{"formula": "Sr4As2S", "sg": "Fd-3m, cubic", "xc": "ML-r2SCAN + spin-orbit coupling", "conduction spin splitting [meV]": 0.0}